{"formula": "CsRbCd2Cu2S4", "sg": "P21/c", "xc": "ML-r2SCAN+rVV10", "formation energy from the elements [eV atom⁻¹]": -0.83}
{"formula": "Ca2HfTi4PbO14", "sg": "C2", "xc": "ML-r2SCAN", "formation energy from the elements [eV atom⁻¹]": -3.11}